Rough figures, taken from calculations and perturbed at random.

Next is substitutional Pb on Ge or Si sites at the Si₀.₇₅Ge₀.₂₅/Si(110) interface (impurity sheet density 0.6×10¹⁴ cm⁻²) (remark: the alloy is an ordered stand-in), where approximate r2SCAN puts the ΔE_seg (Si₀.₇₅Ge₀.₂₅ bulk → interface) at 0.02 eV.
Question: For Ge in place of Ga or In at the interface of In0.5Ga0.5P on GaAs(001) (1.56×10¹⁴ per cm²), what is the ΔE_seg (GaAs bulk → interface) in approximate r2SCAN? Answer: about -0.1 eV.
At the approximate r2SCAN level, the ΔE_seg (Si₀.₅Ge₀.₅ bulk → interface) for an interstitial lithium impurity at the film-substrate interface of Si₀.₅Ge₀.₅ on Si(110) (impurity sheet density 1.19×10¹⁴ cm⁻²) (remark: the alloy is an ordered stand-in) is about 0.0 eV.
Within approximate r2SCAN, the interfacial segregation energy (Si bulk reference) for interstitial Cl at the Ge/Si(001) interface (impurity sheet density 0.84×10¹⁴ cm⁻²) (remark: another sort of site lies lower) comes to about -0.1 eV.
[approximate HSE06] The ΔE_seg (Al₀.₂₅Ga₀.₇₅As bulk → interface) for Sb in place of As at the interface of Al0.25Ga0.75As on GaAs(001) (1.56×10¹⁴ per cm²) is -0.1 eV.
Property: ΔE_seg (In₀.₂₅Ga₀.₇₅As bulk → interface); system: P replacing As at the interface between In₀.₂₅Ga₀.₇₅As and the GaAs(001) substrate (impurity sheet density 1.56×10¹⁴ cm⁻²); approximate HSE06 value: about 0.03 eV.
We report the approximate HSE06 ΔE_seg (Si₀.₇₅Ge₀.₂₅ bulk → interface) for the Si-on-Si₀.₇₅Ge₀.₂₅(001) heterojunction with Al incorporated on an interfacial Ge or Si lattice site (impurity sheet density 1.66×10¹⁴ cm⁻²) (remark: the alloy is an ordered stand-in) as about -0.06 eV.
We consider the Si-on-Si₀.₇₅Ge₀.₂₅(001) heterojunction with Sb incorporated on an interfacial Ge or Si lattice site (impurity sheet density 1.66×10¹⁴ cm⁻²) (remark: the alloy is an ordered stand-in), for which the approximate r2SCAN ΔE_seg (Si₀.₇₅Ge₀.₂₅ bulk → interface) is about 0.0 eV.
Method: approximate r2SCAN; property: ΔE_seg (AlAs bulk → interface); structure: Mn incorporated on Al or Ga sites at the AlAs/GaAs(001) heterojunction interface (impurity sheet density 1.56×10¹⁴ cm⁻²); value: -0.12 eV.
The approximate r2SCAN number for the ΔE_seg (Si₀.₇₅Ge₀.₂₅ bulk → interface) of substitutional Te on Ge or Si sites at the Si₀.₇₅Ge₀.₂₅/Si(110) interface (impurity sheet density 1.19×10¹⁴ cm⁻²) (remark: the alloy is an ordered stand-in) is about -0.05 eV.
Approximate r2SCAN | substitutional Sb on Ge or Si sites at the Si₀.₇₅Ge₀.₂₅/Si(001) interface (impurity sheet density 0.84×10¹⁴ cm⁻²) (remark: the alloy is an ordered stand-in) | interfacial segregation energy (Si bulk reference) | 0.0 eV
Note that the approximate r2SCAN ΔE_seg (In₀.₂₅Ga₀.₇₅As bulk → interface) for P replacing As at the interface between In₀.₂₅Ga₀.₇₅As and the GaAs(001) substrate (impurity sheet density 0.78×10¹⁴ cm⁻²) is about 0.01 eV.
Evaluating the ΔE_seg (Al₀.₂₅Ga₀.₇₅N bulk → interface) for Bi replacing N at the interface between Al₀.₂₅Ga₀.₇₅N and the GaN(0001) substrate (impurity sheet density 0.95×10¹⁴ cm⁻²) with approximate r2SCAN gives about -0.38 eV.
Property: interfacial segregation energy (Si bulk reference); system: O as an interstitial at the interface of GaP on Si(001) (0.84×10¹⁴ per cm²); approximate r2SCAN value: about -0.06 eV.
The approximate HSE06 number for the interfacial segregation energy (Ge bulk reference) of As in place of Ge or Si at the interface of Si0.5Ge0.5 on Ge(001) (1.55×10¹⁴ per cm²) (remark: the alloy is an ordered stand-in) is -0.15 eV.
